Values estimated by a neural network for real and hypothetical materials (not simulated directly)

- Rb10Tl8H4SCl12 (P2_1): ML-HSE predicted band gap 3.38 eV
- ordered Na1.2Li0.8TeMoO6 (R-3): ML-HSE predicted band gap 4.19 eV
- FeCoB3 (Cmcm): ML-HSE predicted band gap 0.00 eV
- Zn3GaNS3 (R3m): ML-HSE predicted band gap 2.32 eV
- LiYAlGa2H6Ru2 (R3): ML-HSE predicted band gap 0.66 eV
- Cs4CaIn2As4 (Pccm): ML-HSE predicted band gap 1.46 eV
- Si4Te10As3 (R-3): ML-HSE predicted band gap 1.04 eV
- ordered CsRbNa0.5Li0.5Sb (P2_1/m): ML-HSE predicted band gap 1.23 eV